Estimates, from a fitted model

For each compound: ML-estimated band gap [electron volts]; ML-estimated Hill shear modulus [GPa]
CsPrGeSe4: 2.3, 11.8
TaSbS4: 1.3, 21.5
InCl0.61Te0.39: 1.5, 11.5
Sn1.13Se1.1O0.9: 1.4, 23.9
Zr2PS3: 1.3, 44.5
La3CdHg4B3Te14: 1.0, 13.8
P42nm Cs2Hg6Se7: 1.1, 12.0
K6P2.2Nb1.8S25: 2.2, 8.9
Ni0.97Nb0.03O: 3.7, 88
LaTl2P2S7: 2.8, 14.4
SnCu2NiS4: 1.2, 26.5
Na2HC3Br3O3: 3.9, 6.2
SrMg2ScN3 (No. 194): 2.5, 79
In0.1Ga0.96As0.04P0.9: 2.1, 49.5
Sr2MgN2 (No. 139): 1.6, 35.1
Ba4O3 (No. 141): 1.0, 11.7
Na3V2FeO8: 1.9, 34.8
NaBaAs: 1.1, 21.2
AlDy0.25Y0.75O3: 7.1, 117
Sr2KNb3O10: 3.4, 58
As6MnPb4Se14: 1.1, 15.4
AgBS2: 3.4, 22.8
NaLi2VCl6: 2.7, 11.1
Tl2Hg3O4: 2.0, 12.9